Neural-network predictions (not simulated directly)

[ML-r2SCAN+rVV10 with HSE06 band edges] tetragonal HfO₂(001) deposited on AuI(001): conduction band offset ΔE_c (positive if lower in AuI) = 0.63 eV
[ML-r2SCAN+rVV10 with HSE06 band edges] P42/mnm TiO2(100) on F-43m SiGe(110): conduction band offset ΔE_c (positive if lower in SiGe) = -0.42 eV
[ML-r2SCAN+rVV10 with HSE06 band edges] orthorhombic BaTiO₃(100) deposited on tetragonal PdF₄(001): conduction band offset ΔE_c (positive if lower in PdF₄) = 1.84 eV
[ML-r2SCAN+rVV10 with HSE06 band edges] cubic C(110) deposited on cubic La₂O₃(110): conduction band offset ΔE_c (positive if lower in La₂O₃) = 1.16 eV
[ML-r2SCAN+rVV10 with HSE06 band edges] SrHBr(001) deposited on ferroelectric orthorhombic HfO₂(110), lattice match 2: conduction band offset ΔE_c (positive if lower in HfO₂) = -0.95 eV
[ML-r2SCAN+rVV10 with HSE06 band edges] ZnO(0001)A deposited on Si(111): conduction band offset ΔE_c (positive if lower in Si) = -0.39 eV
[ML-r2SCAN+rVV10 with HSE06 band edges] SnO₂(101) deposited on ZnSe₂(100): conduction band offset ΔE_c (positive if lower in ZnSe₂) = -1.56 eV
[ML-r2SCAN+rVV10 with HSE06 band edges] SiS₂(010) deposited on SiB₃(110): conduction band offset ΔE_c (positive if lower in SiB₃) = 0.06 eV